Machine-learning estimates, not calculations

| Compound | Theory | Remark | W_sep [J/m²] |
|---|---|---|---|
| P63/mmc Zn(0001) on R-3c TeO3(01-12) | ML-r2SCAN+rVV10 | this method failed a lab check: work of separation | 2.94 |
| cubic Laves phase NdMg₂(111) on a cubic InP(110) substrate | ML-r2SCAN+rVV10 | this method failed a lab check: work of separation | 1.97 |
| cubic AuZn(111) on a trigonal Mg₃Sb₂(0001) substrate | ML-r2SCAN+rVV10 | this method failed a lab check: work of separation | 1.86 |
| B1 MgO(100) on a rhombohedral KHoS₂(101̄4) substrate | ML-r2SCAN+rVV10 | - | 0.55 |
| hexagonal YGa₂(0001) on a hexagonal InN(0001)A substrate | ML-r2SCAN+rVV10 | this method failed a lab check: work of separation | 3.18 |
| hexagonal BaNiO₃(112̄0) on a trirutile MgSb₂O₆(001) substrate | ML-r2SCAN+rVV10 | - | 1.79 |
| P63/mmc BN(0001) on Pbam Ca2SnO4(010) | ML-r2SCAN+rVV10 | - | 0.67 |
| cubic Ba₃SnO(111) on a rhombohedral Bi₃Se₄(0001) substrate | ML-r2SCAN+rVV10 | - | 1.53 |
| orthorhombic Pt₂Ge₃(100) on a trigonal Pd₃P₂S₈(0001) substrate | ML-r2SCAN+rVV10 | this method failed a lab check: work of separation | 0.73 |
| I4/mmm Bi2O2Se(112) on P42/mnm MnO2(100) | ML-r2SCAN+rVV10 | - | 0.73 |
| P63/mmc Ti3Al(10-10) on R-3 La4Ti3O12(01-12) | ML-r2SCAN+rVV10 | this method failed a lab check: work of separation | 2.18 |
| hexagonal TaS₂(0001) on a hexagonal Tb(0001) substrate | ML-r2SCAN+rVV10 | - | 3.13 |
| cubic SrTl(110) on a trigonal Pr₂O₂Se(0001) substrate | ML-r2SCAN+rVV10 | this method failed a lab check: work of separation | 0.82 |
| cubic CoAl(100) on a tetragonal FeNi(001) substrate | ML-r2SCAN+rVV10 | - | 5.5 |
| orthorhombic RuB₂(110) on a hexagonal Ti₂GaC(0001) substrate | ML-r2SCAN+rVV10 | - | 5.59 |
| tetragonal ZnF₂(100) on a cubic YN(100) substrate | ML-r2SCAN+rVV10 | - | 0.82 |
| P6/mmm YGa2(0001) on Fm-3m Cu(100) | ML-r2SCAN+rVV10 | - | 2.53 |
| P-3m1 Co2AlSi2(0001) on Fm-3m BaTe(100) | ML-r2SCAN+rVV10 | this method failed a lab check: work of separation | 0.67 |
| Pa-3 PdSb2(111) on Pm-3m ErMg(111) | ML-r2SCAN+rVV10 | - | 3.18 |
| C2/m CuAl(001) on Pm-3m TmIn3(100) | ML-r2SCAN+rVV10 | - | 2.42 |
| Pm-3m ScPt(111) on P63/mcm Nb5N6(0001) | ML-r2SCAN+rVV10 | - | 3.31 |
| cubic PbTe(100) on a cubic CaF₂(111) substrate | ML-r2SCAN+rVV10 | - | 0.27 |
| R-3m Ti8C5(0001) on P4/mbm V3B2(110) | ML-r2SCAN+rVV10 | - | 5.54 |
| β-Co(100) on a C49 HfGe₂(001) substrate | ML-r2SCAN+rVV10 | - | 3.73 |
| I4/mcm KInTe2(110) on Fm-3m NiO(100) | ML-r2SCAN+rVV10 | - | 0.57 |
| Pb(001) on La-ended La2SiO5(010) (X1 oxyorthosilicate structure) | ML-r2SCAN+rVV10 | this method failed a lab check: a work of adhesion's change between two substrates | 0.53 |
| face-centered cubic Au(111) on a tetragonal Hf₃Ge₂(100) substrate | ML-r2SCAN+rVV10 | - | 3.37 |
| hexagonal CrSb(0001) on a B1 LiF(100) substrate | ML-r2SCAN+rVV10 | this method failed a lab check: work of separation | 0.65 |
| cubic LaSb(100) on a tetragonal PtS(001) substrate | ML-r2SCAN+rVV10 | this method failed a lab check: work of separation | 0.84 |
| Pm-3m TmAu(111) on Im-3m Li(100) | ML-r2SCAN+rVV10 | - | 1.77 |
| hexagonal Pt₂Ge(101̄1) on an orthorhombic P(010) substrate | ML-r2SCAN+rVV10 | this method failed a lab check: work of separation | 1.52 |
| body-centered cubic Nb(100) on a monoclinic MoO₂(010) substrate | ML-r2SCAN+rVV10 | - | 3.14 |